Estimated by a model fitted to DFT

[estimated HSE06] o-HfO2 (Pca21), nearest-neighbor pair of Si on the Hf site and Re on the Hf site (remark: shallow levels aren't counted): +1/0 ionization level above the VBM = 4.05 eV
[ML-predicted HSE06] c-Si, C on the Si sublattice immediately neighbouring the Mn interstitial (remark: shallow levels aren't counted): transition level above valence band (+2/+1) = 0.25 eV